Estimates from a network trained on simulations for real and hypothetical materials (not first-principles results)

compound; symmetry; system; method; remark; result
CoInSn; Fddd; -; ML-r²SCAN; -; estimated bandgap 0.00 eV
intermetallic BaNa7Ca7Mg9; P-6c2, hexagonal; -; ML-r2SCAN, quasi-harmonic to first order; -; r²SCAN orientation-averaged coefficient of linear thermal expansion at 300 K 25.8 ppm/K
intermetallic Mg2Pt2Ga3(001) surface; C2/m, monoclinic; -; an ML model of the study of adsorption in HSE06 (starting from r2SCAN's structures); -; ΔE_ads(OH) at the HSE06 level -0.90 eV
intermetallic La2MnAu9; R-3m, rhombohedral; -; ML-r2SCAN+rVV10; -; shear modulus 22.1 GPa
hafnium; P63/mmc, hexagonal; single yttrium impurity atom; ML-r²SCAN; -; solution enthalpy referenced to the pure solute element 0.64 eV
K2TlAsCl6; R3, rhombohedral; -; ML-r2SCAN+rVV10; -; electron band mass 0.86 m_e
a-Si17.7Zr15.7O66.7; -; -; ML-r2SCAN with HSE06's shift; "a learned potential made the glass; this method failed a lab check"; estimated optical band gap (Tauc) 5.62 eV
Si0.125Ge0.875/In0.5625Al0.0625Ga0.375As0.625P0.375 on Si(001); -; -; ML-HSE06+SOC; this method failed a lab check; E_v(Si0.125Ge0.875) - E_v(In0.5625Al0.0625Ga0.375As0.625P0.375) 0.48 eV
a-La23.2Ga16.8O60; -; -; ML-r2SCAN+rVV10; a learned potential made the glass; tensile modulus 82 GPa
Fe5Al8; I-43m; neutral Al vacancy, Al-rich; ML-r²SCAN; -; E_form 0.96 eV
intermetallic Sc2CuZn2; C2/m, monoclinic; -; ML-r²SCAN; -; shear modulus 33.8 GPa
K4AgBr5; I4; -; ML-r2SCAN+rVV10; -; B_0 18.3 GPa